formula & symmetry & functional & conduction-band effective mass [mₑ] \\
\hline
SrCoN2 & #2 & ML-DFT (r2SCAN) & 2.6 \\
Dy2Co(SeO4)2(TeO3)2 & P-1 & ML-r²SCAN+U & 8 \\
BiTa7V7TcO40 & #8 & ML-DFT (r2SCAN) & 2.2 \\
BaCaZr2O6 & #65 & ML-DFT (r2SCAN) & 0.7 \\
Mn3Sn2Bi2Se2S7 & #2 & ML-r²SCAN+rVV10 & 0.5 \\
RbCu3Se2 & #140 & ML-DFT (r2SCAN) & 0.3 \\
Fe4Sb2O9 & #55 & ML-DFT (r2SCAN) & 13 \\
Na3Cr(BO3)(VO4) & #11 & ML-r²SCAN+U & 7 \\